Q: What does ML-r²SCAN+rVV10 with HSE06 band edges give for a KF(100)/CaO(100) junction?
A: The valence band offset Ev(film) − Ev(substrate) is -3.6 eV.

Q: What does ML-r²SCAN+rVV10 with HSE06 band edges give for a BaCl2(001)/InTaO4(010) junction?
A: The valence band offset Ev(film) − Ev(substrate) is 0.1 eV.

Q: What does ML-r²SCAN+rVV10 with HSE06 band edges give for a Zn2SnO4(001) [spinel (100)]/CaZn2As2(0001) junction?
A: The valence band offset Ev(film) − Ev(substrate) is -2.6 eV.

Task: estimate the ML-r²SCAN+rVV10 with HSE06 band edges result for an YNiBi(100)/MnO2(100) junction.
Answer: valence band offset Ev(film) − Ev(substrate) 1.8 eV

Task: estimate the ML-r²SCAN+rVV10 with HSE06 band edges result for a NaHoS2(10-14)/CaGeN2(001) junction (remark: 4f levels left out).
Answer: valence band offset Ev(film) − Ev(substrate) -0.3 eV

Task: estimate the ML-r²SCAN+rVV10 with HSE06 band edges result for R-3m SrCN2(01-12) on F-43m InP(110).
Answer: valence band offset Ev(film) − Ev(substrate) -1.5 eV

Q: What does ML-r²SCAN+rVV10 with HSE06 band edges give for a KI(100)/BaO2(001) junction?
A: The valence band offset Ev(film) − Ev(substrate) is -0.2 eV.

Task: estimate the ML-r²SCAN+rVV10 with HSE06 band edges result for I-4 BAsO4(100) on R-3m RbHoSe2(0001) (remark: 4f levels left out).
Answer: valence band offset Ev(film) − Ev(substrate) -5.4 eV

Q: What does ML-r²SCAN+rVV10 with HSE06 band edges give for a LaN(100)/Ba3In2O6(001) junction?
A: The valence band offset Ev(film) − Ev(substrate) is 1.8 eV.

Task: estimate the ML-r²SCAN+rVV10 with HSE06 band edges result for a MgAl2C2(0001)/GaO2H(100) junction.
Answer: valence band offset Ev(film) − Ev(substrate) 4.5 eV

Q: What does ML-r²SCAN+rVV10 with HSE06 band edges give for C2/m BaBiO3(010) on I-42d SiO2(101)?
A: The valence band offset Ev(film) − Ev(substrate) is 3.8 eV.

Q: What does ML-r²SCAN+rVV10 with HSE06 band edges give for a hexagonal GaN(11-20)/WSe2(0001) junction?
A: The valence band offset Ev(film) − Ev(substrate) is -1.2 eV.

Task: estimate the ML-r²SCAN+rVV10 with HSE06 band edges result for a CdZnTe2(112) [zincblende (110)]/As2S3(010) junction.
Answer: valence band offset Ev(film) − Ev(substrate) 1.1 eV

Task: estimate the ML-r²SCAN+rVV10 with HSE06 band edges result for a CaGeN2(001)/Si(110) junction, coincidence cell 2.
Answer: valence band offset Ev(film) − Ev(substrate) -1.2 eV

Task: estimate the ML-r²SCAN+rVV10 with HSE06 band edges result for a Gd3NbO7(100)/As2Se3(010) junction (remark: 4f levels left out).
Answer: valence band offset Ev(film) − Ev(substrate) -2.0 eV

Q: What does ML-r²SCAN+rVV10 with HSE06 band edges give for a ZrSiO4(100)/CuGaSe2(110) junction?
A: The valence band offset Ev(film) − Ev(substrate) is -3.7 eV.